# Learned estimates of DFT results for real and hypothetical materials (not first-principles results)

At the ML-r²SCAN level, rhombohedral GaTcTi (R-3m) shows a plasma frequency of 2.36 eV.
At the ML-r2SCAN+rVV10 level, the (01-11) surface of Y2In2Se5 (P3m1) shows a VBM depth below vacuum of 5.11 eV.
At the ML-r²SCAN level, trigonal Mg₂LaCaP₂ (P-3m1) shows a bulk modulus K of 53 GPa.
At the ML-r²SCAN level, monoclinic Sc₄Se₂S₃ (C2/m) shows a bulk modulus K of 71 GPa.
At the ML-r²SCAN level, Al₀.₅₇La₀.₃₇Mg₀.₀₆ metallic glass (remark: a learned potential made the glass) shows a ΔEf of -0.27 eV atom⁻¹.
At the ML-r²SCAN level, orthorhombic Ta₃CN₂ (Immm) shows a plasma frequency of 7.91 eV.
At the ML-r²SCAN level, the orthorhombic AuFeSi(210) surface (Pnma) shows a work function of 4.80 eV.
At the ML-r²SCAN level, tetragonal Ag₉Sc₃Nd₂P₈O₃₂ (I4/mmm) shows a formation energy of -2.27 eV atom⁻¹.
According to ML-r2SCAN+rVV10, a bilayer of TlSiTe₃ (remark: this method failed a lab check) has a reversible work of separation per unit interface area of 0.307 J/m2.
According to ML-r2SCAN with HSE06's shift, a-Y₀.₄₇B₀.₂₆Si₀.₂₁Al₀.₀₆O₁.₆ (remark: a learned potential made the glass; this method failed a lab check) has an estimated Tauc gap energy ET of 6.25 eV.
At the ML-r2SCAN+rVV10 with HSE06 band edges level, Fm-3m BaF2(111) on Pm-3m SrTiO3(100) shows a VBO (BaF₂ − SrTiO₃) of -2.76 eV.
According to ML-r2SCAN with HSE06 band edges, Sc on Ca's site in Ca4TiN4 (P-1) (remark: further charges may be stable) has a transition level ε(+1/0) measured from the VBM of 2.38 eV.